# Output of a DFT surrogate for known or invented materials

formula  theory  remark  E_form [eV atom⁻¹]
amorphous Al85Si15 oxynitride with 35% N  ML-DFT (r2SCAN)  a learned potential made the glass  -2.4
amorphous As90Ta10 oxynitride with 12% N  ML-DFT (r2SCAN)  a learned potential made the glass  -1.8
amorphous Te15Sb18Se67  ML-r2SCAN+D3  a learned potential made the glass  0.0
amorphous Ti73Y16Si8Sc3 oxide  ML-DFT (r2SCAN)  a learned potential made the glass  -3.0
amorphous Si0.57Mg0.22La0.21O1.675  ML-DFT (r2SCAN)  a learned potential made the glass  -3.1
amorphous Ga13Ge51S27Te9  ML-r2SCAN+D3  a learned potential made the glass  -0.2
amorphous Si43Al27Sc21Ti9 oxide  ML-DFT (r2SCAN)  a learned potential made the glass  -3.1
amorphous As90Ti10 oxide  ML-DFT (r2SCAN)  a learned potential made the glass  -1.9
amorphous Sc50Mg21La19As10 oxide  ML-DFT (r2SCAN)  a learned potential made the glass  -3.3
amorphous Si0.59Ta0.38Al0.03O2.175  ML-DFT (r2SCAN)  a learned potential made the glass  -2.9
amorphous Ga46Se12Te42  ML-r2SCAN+D3  a learned potential made the glass  -0.4
amorphous Ge35Te65  ML-r2SCAN+D3  a learned potential made the glass  0.1
amorphous As21Se14Te65  ML-r2SCAN+D3  a learned potential made the glass  0.1
amorphous Ga10Ge9Se81  ML-r2SCAN+D3  a learned potential made the glass  -0.1
amorphous Se81Al11Ti8 oxide  ML-DFT (r2SCAN)  a learned potential made the glass  -1.7
amorphous Ge23Sb30Se20Te27  ML-r2SCAN+D3  a learned potential made the glass  0.0
amorphous Ga48Se34Te18  ML-r2SCAN+D3  a learned potential made the glass  -0.5
amorphous As7Sb6Se87  ML-r2SCAN+D3  a learned potential made the glass  0.1
amorphous Si0.7Al0.22Ti0.08OxNy (N/(N+O) = 0.07)  ML-DFT (r2SCAN)  a learned potential made the glass  -2.8
amorphous Al0.51Si0.49OxNy (N/(N+O) = 0.22)  ML-DFT (r2SCAN)  a learned potential made the glass  -2.5
amorphous Al0.5Mg0.35Ta0.15O1.475  ML-DFT (r2SCAN)  a learned potential made the glass  -3.0
amorphous As10Ge17Sb15Se58  ML-r2SCAN+D3  a learned potential made the glass  -0.1
amorphous As43Ge25S24Te8  ML-r2SCAN+D3  a learned potential made the glass  0.0
amorphous Al0.34Ta0.31La0.23Si0.12O1.87  ML-DFT (r2SCAN)  a learned potential made the glass  -3.2